{"compound": "KTlSe3", "space_group": "P21/c", "method": "ML-r2SCAN", "average electron effective mass [mₑ]": 0.60}
{"compound": "Pt(111) on LiCl(001) (rock salt structure)", "method": "ML-r2SCAN+rVV10 with HSE06 band edges", "n-type barrier height [eV]": 4.85}
{"compound": "amorphous Se-Ge-As (29 at.% Ge and 15 at.% As, balance Se)", "method": "ML-r2SCAN+D3", "remark": "a learned potential made the glass", "formation energy E_f [eV per atom]": -0.12}
{"compound": "TaRhPtCu", "space_group": "P321", "method": "ML-r2SCAN", "shear modulus [GPa]": 84}
{"compound": "1L Bi2Te3 supported on TiSe2", "method": "ML-r2SCAN+rVV10 with HSE06 band edges", "remark": "this method failed a lab check", "n-type barrier height [eV]": 0.26}
{"compound": "amorphous Si14Ga7Se79", "method": "ML-HSE06", "remark": "a learned potential made the glass", "estimated band gap excluding tail states [eV]": 2.25}
{"compound": "chromium silicide CrSi23", "space_group": "Pmmm", "system": "(051) face", "method": "ML-r2SCAN", "surface energy [J m-2]": 1.47}
{"compound": "BaTeS3", "space_group": "Pnma", "method": "ML-r2SCAN", "r2SCAN electronic dielectric constant": 5.82}